{"formula": "K2NaInP2", "sg": "Ibam", "xc": "ML-DD-r2SCANH with spin-orbit coupling", "predicted band gap [eV]": 2.30}
{"formula": "InAs1−xPx (x = 0.875)/Cd0.125Mg0.875Se0.9375Te0.0625 heterojunction on InAs(001)", "xc": "ML-HSE06 + SOC", "remark": "this method failed a lab check", "hole barrier from the first layer into the second [eV]": 1.03}
{"formula": "InxGa1−xAs (x = 0.375)/In0.3125Al0.6875As0.625Sb0.375 heterojunction on In0.375Ga0.625As(001)", "xc": "ML-HSE06 + SOC", "remark": "this method failed a lab check", "hole barrier from the first layer into the second [eV]": -0.20}
{"formula": "Hf1 Pt6 Ta1(20-21) surface", "sg": "P63/mmc, hexagonal", "xc": "an ML model of the study of adsorption in HSE06 (starting from r2SCAN's structures)", "adsorption energy of H by HSE06 [eV]": -0.80}
{"formula": "HfSiS/monolayer GaSe contact", "xc": "ML-r2SCAN+rVV10", "unrelaxed work of separation [J/m²]": 0.27}
{"formula": "Ru(10-10)/monolayer MoS2 contact", "xc": "ML-r2SCAN+rVV10", "unrelaxed work of separation [J/m²]": 1.84}
{"formula": "Fe2GeO4", "sg": "Pnma", "xc": "ML-r2SCAN+U and HSE06", "electronic permittivity": 3.74}
{"formula": "Pb1 S8 Si2 Y2", "sg": "Cc, monoclinic", "xc": "ML-HSEsol", "predicted band gap [eV]": 3.27}
{"formula": "Tl7GaNi5Pb5", "sg": "Cmmm", "xc": "ML-r2SCAN", "bulk modulus [GPa]": 46.3}
{"formula": "amorphous SiO2/HfO2 with an oxide layer of 75% Dy and 25% Bi", "xc": "ML-r2SCAN", "remark": "a learned potential made the glass; this method failed a lab check; the HfO2 is largely crystalline", "threshold shift [V]": -0.522}
{"formula": "amorphous Si53Mg42Al5 oxide", "xc": "ML-HSE06", "remark": "a learned potential made the glass", "predicted gap with tail states [eV]": 5.42}
{"formula": "amorphous SiO2/HfO2 with an oxide layer of 75% Ce and 25% Nd", "xc": "ML-r2SCAN", "remark": "a learned potential made the glass; this method failed a lab check; the HfO2 is largely crystalline", "threshold shift [V]": -0.490}
{"formula": "Cd2 Mo2 N1 O2 Sc4 Zn1", "sg": "Pmmn, orthorhombic", "xc": "ML-r2SCAN, quasi-harmonic to first order", "mean linear thermal expansion at 300 K by r2SCAN [10⁻⁶/K]": 9.7}
{"formula": "kusachiite (copper bismuth oxide)", "case": "single Bi ↔ Cu site swap, charge: 0", "xc": "ML-r2SCAN", "energy to exchange two nearby atoms [eV]": 2.58}
{"formula": "InAl2As3", "sg": "P-4m2", "case": "(110) surface", "xc": "ML-r2SCAN", "surface energy [J/m²]": 0.75}
{"formula": "Ba4 Cr6 O19", "sg": "I23, cubic", "case": "neutral vacancy on the O sublattice, under oxygen-rich conditions", "xc": "ML-r2SCAN", "defect formation energy [eV]": 1.87}